Estimated by a model fitted to DFT

* cubic Rb<sub>3</sub>AuO(110)/cubic Ge(110) junction: ML-r²SCAN+rVV10 interface separation energy 0.63 J/m2
* Fd-3m HfMo2(110) on P21/m ZrSe3(001): ML-r²SCAN+rVV10 (remark: this method failed a lab check: work of separation) interface separation energy 3.28 J/m2
* cubic Xe(100)/tetragonal TbVO<sub>4</sub>(110) junction: ML-r²SCAN+rVV10 interface separation energy 0.17 J/m2
* P4/mmm MnPt(110) on Pm-3m CoGa(110): ML-r²SCAN+rVV10 interface separation energy 3.65 J/m2
* hexagonal PdTe(10-10)/tetragonal AlGaAs<sub>2</sub>(001) [zincblende (100)] junction: ML-r²SCAN+rVV10 (remark: this method failed a lab check: work of separation) interface separation energy 0.75 J/m2
* tetragonal TiAl<sub>3</sub>(001)/rhombohedral Sb(0001) junction: ML-r²SCAN+rVV10 interface separation energy 1.58 J/m2
* Pnma Ru2Si(010) on P6/mmm ScB2(10-11): ML-r²SCAN+rVV10 interface separation energy 4.44 J/m2
* Fm-3m Co(110) on R-3m PdCoO2(0001): ML-r²SCAN+rVV10 interface separation energy 4.64 J/m2
* Pnnm Pd2B(101) on P63/mmc MoSe2(0001): ML-r²SCAN+rVV10 (remark: this method failed a lab check: work of separation) interface separation energy 0.84 J/m2
* tetragonal TaNi<sub>2</sub>(001)/hexagonal WN(0001) junction: ML-r²SCAN+rVV10 interface separation energy 5.73 J/m2
* trigonal Sb<sub>2</sub>Te(0001)/monoclinic YTaO<sub>4</sub>(010) junction: ML-r²SCAN+rVV10 (remark: this method failed a lab check: work of separation) interface separation energy 0.35 J/m2
* Ti<sub>2</sub>N(110) covered by Na(110): ML-r²SCAN+rVV10 (remark: this method has passed no lab check, and failed one on pairs that react) work of interfacial separation per unit area 1.16 J/m2
* hexagonal PtSn(10-10)/orthorhombic ScAlN<sub>2</sub>(110) [wurtzite (10-10)] junction: ML-r²SCAN+rVV10 (remark: this method failed a lab check: work of separation) interface separation energy 1.45 J/m2
* tetragonal CuAu(001)/W(100) [Im-3m] junction: ML-r²SCAN+rVV10 interface separation energy 4.52 J/m2
* Pm-3m FeNi3(111) on Fm-3m Co(100): ML-r²SCAN+rVV10 interface separation energy 4.59 J/m2
* R-3m CdCl2(0001) on P3121 Te(10-10): ML-r²SCAN+rVV10 interface separation energy 0.18 J/m2
* monoclinic CuAl(10-1)/trigonal CaMg<sub>2</sub>Bi<sub>2</sub>(0001) junction: ML-r²SCAN+rVV10 (remark: this method failed a lab check: work of separation) interface separation energy 1.58 J/m2
* cubic Al(111)/hexagonal YCo<sub>5</sub>(0001) junction: ML-r²SCAN+rVV10 interface separation energy 4.69 J/m2
* orthorhombic MoGe<sub>2</sub>(001)/orthorhombic CdP<sub>2</sub>(100) junction: ML-r²SCAN+rVV10 (remark: this method failed a lab check: work of separation) interface separation energy 1.52 J/m2
* Pm-3m RbCaF3(100) on F-43m ZnTe(110): ML-r²SCAN+rVV10 interface separation energy 0.35 J/m2
* orthorhombic Cr<sub>3</sub>C(011)/cubic SrPd<sub>2</sub>(100) junction: ML-r²SCAN+rVV10 interface separation energy 2.95 J/m2
* Im-3m Nb(111) on Fm-3m ZrB12(111): ML-r²SCAN+rVV10 interface separation energy 5.37 J/m2
* Li<sub>2</sub>SiO<sub>3</sub>(100) covered by V(110): ML-r²SCAN+rVV10 (remark: this method failed a lab check: a work of adhesion's change between two substrates) work of interfacial separation per unit area 0.89 J/m2
* I41md NbAs(101) on P6/mmm MgB2(10-11): ML-r²SCAN+rVV10 interface separation energy 2.06 J/m2